Surrogate-model predictions

Ru(0001)/PaAs2(001) interface by ML-estimated r2SCAN+rVV10 → work of separation 3.3 J/m²